Estimates, from a fitted model

Columns: ML-estimated bandgap [eV]; ML-estimated thermal conductivity [W/(m K)]; ML-estimated volume per atom [Å³]
Al0.91In0.09AgTe2 | 2.1 0.94 30
BiP2O6 | 4.7 2.18 13.7
CsHf2CuS4 | 1.2 2.81 22
BePSe3 | 2.7 4.10 22
ZnTa1.05Sb0.95O6 | 3.8 6.6 11.3
CsFeCu2F8 | 3.3 1.51 14.9
ZnGa0.1In1.9Te4 | 1.5 1.84 33
Rb2SmGaTe4 | 1.6 0.61 37
Al0.5Ga0.5CuS2 | 2.9 3.46 18.6
CaZn2O4 | 3.2 3.60 12.3
K2AgBiBr0.7I5.3 | 1.9 0.267 40
Ba2InBiO5 | 2.8 1.48 17.6
KSmGeS4 | 3.1 1.25 26
Dy4TiS3SeO4 | 0.9 1.82 17.6
Li2GeTeSe6 | 1.7 0.90 25
Ti3SiO8 (I-42m) | 3.4 4.25 10.9
Cu2CdGeS2.44Se1.56 | 1.7 1.65 21
ZnSBiO | 1.5 1.44 18.5
Pd0.8Cu0.2Br | 1.2 0.86 23
AgHg3InO5 | 2.0 2.36 16.0
Nd2HfTe5 | 0.30 0.89 29
CaEu2S4 | 1.9 2.12 23
Pb0.98Sr0.02TiO3 | 3.6 2.66 12.9
OS | 3.5 4.33 19.5
CsCd4Al5Te12 | 2.2 0.76 33
Gd4Ti(SO)4 | 1.1 1.56 17.8
Sn0.81Sc0.19O2 | 4.2 22.0 11.8
Cd3Si3H2O10 | 4.7 2.78 11.4
CuScBr4 (P-42c) | 3.0 0.79 28
Ba3O4 | 3.1 1.31 19.5
Sr4LuO(BO3)3 | 6.0 1.72 13.4
Ca3MnCuSe5 | 1.9 1.37 24